Values estimated by a neural network.

Task: estimate the ML model of a dielectric-dependent hybrid + SOC result for the junction between Pb0.5Ba0.5HfO3 and BaSnO3 (substrate: SrZr0.25Hf0.75O3(001)) (remark: this method failed a lab check).
Answer: VBO (Ba0.5Pb0.5HfO3 − BaSnO3) 0.96 eV

Task: estimate the ML-r2SCAN meta-GGA result for Ti2PtH (No. 160).
Answer: K0 172 GPa

Task: estimate the ML-r²SCANh result for Cs3Ta3OS2F12 (No. 63) (remark: without LO-TO splitting).
Answer: highest-frequency Γ mode without LO–TO splitting 946 cm^-1

Task: estimate the ML-DFT (PBEsol) result for Mg3Si2 (Cmcm).
Answer: heat of formation -0.02 eV per atom

Task: estimate the ML-r2SCAN meta-GGA result for a neutral vacancy on the Al sublattice (V_Al) in Sr4CoAl (No. 216) (Al-rich regime).
Answer: formation energy E_f 1.02 eV

Task: estimate the ML-HSE06 hybrid DFT result for a Pd atom occupying a P lattice site (Pd_P) in SrP2 (No. 14) (remark: further charges may be stable).
Answer: (0/-) CTL above the VBM 0.80 eV

Q: What does ML-r²SCAN+rVV10 give for AgTaCl6 (R-3)?
A: The electron band mass is 2.07 m0.

Q: What does ML-HSE06 hybrid DFT give for the (11-23) surface of SrCa4O5 (R-3m) (from the bulk band edges)?
A: The IP is 4.77 eV.

Task: estimate the ML-HSE06 hybrid DFT result for AlNbO3 (No. 150).
Answer: ε_inf 6.09

Q: What does ML-r²SCAN+rVV10 give for amorphous B0.73Ca0.19Si0.08O1.445 (remark: a learned potential made the glass)?
A: The per-atom formation energy is -2.75 eV per atom.

Q: What does ML-r2SCAN meta-GGA give for Th2SiH2SO10 (No. 2)?
A: The εs is 11.2.

Q: What does ML-r²SCAN with HSE06 band edges give for a Ni atom occupying a Cs lattice site (Ni_Cs) in CsMgPuSe3 (No. 63) (remark: further charges may be stable)?
A: The (0/-) CTL above the VBM is 1.57 eV.

Q: What does ML-r²SCAN+rVV10 give for R-3m SrCN2(11-20) on I-42d CuGaS2(101) (remark: this method failed a lab check)?
A: The work of separation per unit area is 0.90 J m⁻².

Task: estimate the ML-r²SCAN+rVV10 result for 1L α-In2Se3 (octahedral In down) contacted by RuO2(110).
Answer: rigid work of separation 0.48 J m⁻²

Task: estimate the ML-RPBE result for the (011) facet of Sc4AuGeO (No. 63).
Answer: DFT-RPBE adsorption energy E_ads of H -0.88 eV

Q: What does ML-HSE06 hybrid DFT give for S vacancy in LaTiS3 (Pnma) (remark: further charges may be stable)?
A: The (+/0) CTL above the VBM is 1.13 eV.